Machine-learning estimates, not calculations

At the ML-predicted DFT-HSE06 level, the Ag–B complex (AgHf–BHf) in polar orthorhombic hafnium(IV) oxide (space group Pca21) shows a binding energy ((Ag_Hf-B_Hf)^{4-} formed from Ag_Hf^{3-} + B_Hf^{1-}, positive means attraction) of 0.24 eV.